Estimates for ideal, clean interfaces

{"formula": "TaIr3(110) on a Hf(10-11) substrate", "xc": "ML-r2SCAN+rVV10", "ideal work of separation (W_sep) [J/m²]": 6.06}
{"formula": "Pm-3m MgPd(100) on I-42d CuAlTe2(001)", "xc": "ML-r2SCAN+rVV10", "remark": "this method failed a lab check: work of separation", "ideal work of separation (W_sep) [J/m²]": 1.91}
{"formula": "Mo5Si3(110) on a NbSi2(0001) substrate", "xc": "ML-r2SCAN+rVV10", "ideal work of separation (W_sep) [J/m²]": 4.25}
{"formula": "NiSi(001) on a Ca4Bi2O(001) substrate", "xc": "ML-r2SCAN+rVV10", "remark": "this method failed a lab check: work of separation", "ideal work of separation (W_sep) [J/m²]": 1.24}
{"formula": "Fm-3m SrCl2(111) on P21/c As2Se3(010)", "xc": "ML-r2SCAN+rVV10", "ideal work of separation (W_sep) [J/m²]": 0.23}
{"formula": "Nb3Au(110) on a rhombohedral Al2O3(01-12) substrate", "xc": "ML-r2SCAN+rVV10", "remark": "this method failed a lab check: work of separation", "ideal work of separation (W_sep) [J/m²]": 2.14}
{"formula": "Mo2C(111) (ζ-Fe2N type) with a Zn(0001) overlayer", "xc": "ML-r2SCAN+rVV10", "remark": "this method has passed no lab check, and failed one on pairs that react", "separation work [J/m²]": 2.63}
{"formula": "Pnma TiSi(001) on Pm-3m TiTc(111)", "xc": "ML-r2SCAN+rVV10", "ideal work of separation (W_sep) [J/m²]": 4.32}
{"formula": "LuMg(110) on a ScTaO4(110) substrate", "xc": "ML-r2SCAN+rVV10", "remark": "this method failed a lab check: work of separation", "ideal work of separation (W_sep) [J/m²]": 2.03}
{"formula": "Fe2B(001) on a MoGe2(101) substrate", "xc": "ML-r2SCAN+rVV10", "ideal work of separation (W_sep) [J/m²]": 3.75}
{"formula": "ScSi(010) on a ZnV2O6(001) substrate", "xc": "ML-r2SCAN+rVV10", "remark": "this method failed a lab check: work of separation", "ideal work of separation (W_sep) [J/m²]": 1.77}
{"formula": "I4/mmm NbPd3(001) on Fm-3m ThGe(100)", "xc": "ML-r2SCAN+rVV10", "ideal work of separation (W_sep) [J/m²]": 3.02}
{"formula": "SiO2(111) (α-cristobalite structure) with a Sc(0001) overlayer", "xc": "ML-r2SCAN+rVV10", "remark": "this method failed a lab check: a work of adhesion's change between two substrates", "separation work [J/m²]": 2.15}
{"formula": "Pm-3m NbO(100) on Cmcm SnSe(010)", "xc": "ML-r2SCAN+rVV10", "remark": "this method failed a lab check: work of separation", "ideal work of separation (W_sep) [J/m²]": 1.65}
{"formula": "Li(110) on ZrO2(001) (baddeleyite structure)", "xc": "ML-r2SCAN+rVV10", "remark": "this method failed a lab check: a work of adhesion's change between two substrates", "separation work [J/m²]": 1.47}
{"formula": "N-terminated Ta2N(0001) (ε-Fe2N type) with an Al(111) overlayer", "xc": "ML-r2SCAN+rVV10", "remark": "this method has passed no lab check, and failed one on pairs that react", "separation work [J/m²]": 2.11}
{"formula": "BaI2(001) on a MgB4(001) substrate", "xc": "ML-r2SCAN+rVV10", "ideal work of separation (W_sep) [J/m²]": 0.51}
{"formula": "AlSb(110) on a Sr3BiN(100) substrate", "xc": "ML-r2SCAN+rVV10", "ideal work of separation (W_sep) [J/m²]": 1.2}
{"formula": "Bi2Ir2O7(111) on a MgCl2(0001) substrate", "xc": "ML-r2SCAN+rVV10", "remark": "this method failed a lab check: work of separation", "ideal work of separation (W_sep) [J/m²]": 0.38}
{"formula": "SiTe2(0001) on a ScPt(110) substrate", "xc": "ML-r2SCAN+rVV10", "ideal work of separation (W_sep) [J/m²]": 1.8}
{"formula": "IrGe(011) on a Pd(110) substrate", "xc": "ML-r2SCAN+rVV10", "ideal work of separation (W_sep) [J/m²]": 3.21}
{"formula": "Ag2SeO4(111) on a CaO2(001) substrate", "xc": "ML-r2SCAN+rVV10", "ideal work of separation (W_sep) [J/m²]": 0.57}
{"formula": "Sc5Ge3(10-11) on a NiMnSb(110) substrate", "xc": "ML-r2SCAN+rVV10", "ideal work of separation (W_sep) [J/m²]": 2.21}
{"formula": "Ta2Si(101) on a PaAs2(001) substrate", "xc": "ML-r2SCAN+rVV10", "ideal work of separation (W_sep) [J/m²]": 2.47}